| Formula | Symmetry | System | Functional | Remark | Result |
|---|---|---|---|---|---|
| CaSnO3/PbZrO3 on NdGaO3(001) | - | - | an ML model of a dielectric-dependent hybrid + SOC | this method failed a lab check | VBM of CaSnO3 relative to PbZrO3 -1.72 eV |
| Ba2MgO2Cl2 | I4/mmm | (103) surface plane, from the bulk band edges | ML-HSE06 hybrid DFT | - | IP 4.89 eV |
| potassium lutetium copper sulfide (KLu2CuS4) | Cmcm | (021) surface plane | ML-r2SCAN meta-GGA | - | IP 4.16 eV |
| Sr4BiAsO | P3m1 | - | ML-r2SCAN meta-GGA | - | high-frequency dielectric constant ε∞ (r2SCAN) 7.49 |
| rhombohedral KNdTe2(10-14)/tetragonal Y2Ge2O7(001) | - | - | ML-r2SCAN+rVV10 with HSE06 band edges | 4f levels left out | VBM of KNdTe2 relative to Y2Ge2O7 3.76 eV |
| potassium uranium zirconium oxide (K3U2ZrO9) | P3m1 | - | ML-r2SCAN+U | - | predicted bandgap 1.71 eV |
| Mg2GaSn2 intermetallic | Cmc21 | - | ML-r2SCAN meta-GGA | - | formation energy from the elements -0.02 eV atom⁻¹ |
| R-3m NaErS2(10-14) on Fddd TiSi2(111) | - | - | ML-r2SCAN+rVV10 | this method failed a lab check | work per unit area to separate the interface into two free surfaces 0.67 J m-2 |
| Ca2NiCuIr intermetallic | P4/mmm | - | ML-r2SCAN meta-GGA | - | formation energy from the elements -0.17 eV atom⁻¹ |
| strontium gallium germanide (Sr3GaGe3) | P3m1 | - | ML-r2SCAN+rVV10 | - | predicted bandgap 0.00 eV |
| SnPdSe2S | C2/m | - | ML-r2SCAN+rVV10 | - | shear modulus of elasticity 13.7 GPa |
| NbPt2Mn intermetallic | I4/mmm | - | ML-r2SCAN meta-GGA | - | formation energy from the elements -0.68 eV atom⁻¹ |
| potassium thulium scandium sulfide (K4Tm3Sc5S14) | P-4c2 | (001) surface plane | ML-r2SCAN meta-GGA | 4f levels left out | IP 2.32 eV |
| bismuth antimonide | C2/m | - | ML-r2SCAN+rVV10 | - | shear modulus of elasticity 14.6 GPa |
| crystalline HfW on amorphous ZrO2 with 2 O/nm² between them | - | - | ML-r2SCAN meta-GGA | a learned potential made the glass; this method failed a lab check | effective work function 3.67 eV |
| cubic Pd(100) on tetragonal Nd2O2Te(102) | - | - | ML-r2SCAN+rVV10 | this method failed a lab check | work per unit area to separate the interface into two free surfaces 1.69 J m-2 |
| hexagonal BeO(10-10) with a cubic NdCd(111) overlayer | - | - | ML-r2SCAN+rVV10 with HSE06 band edges | this method failed a lab check; 4f levels left out | electron barrier height 4.08 eV |
| GaAs/Al0.0625Ga0.9375As on Ge(001) | - | - | ML-HSE06 + SOC | this method failed a lab check | VBM of GaAs relative to Al0.0625Ga0.9375As 0.03 eV |
| AuOF | R-3 | interstitial hydrogen atom (H(i)) | ML-HSE06 hybrid DFT | further charges may be stable | transition level ε(0/+) measured from the VBM 1.92 eV |
| amorphous Nd0.7Al0.3O1.5 on GaN | - | - | ML-r2SCAN with hybrid band edges | a learned potential made the glass; this method failed a lab check; 4f levels left out | electron barrier height 1.73 eV |
| In2FeTe3Se2 | P1 | - | ML-r2SCAN meta-GGA | - | low-frequency dielectric constant 16.2 |
| a-Si18B46N36 (2.153 g/cm3) | - | - | ML-r2SCAN+rVV10 | a learned potential made the glass | elastic modulus 149 GPa |
| hafnium vanadium phosphide (HfV6P4) | P-6m2 | - | ML-r2SCAN meta-GGA | - | compression modulus 186 GPa |
| bilayer Ta2PdTe6 | - | - | ML-r2SCAN+rVV10 | this method failed a lab check | energy per unit area required to separate the layers 0.352 J m-2 |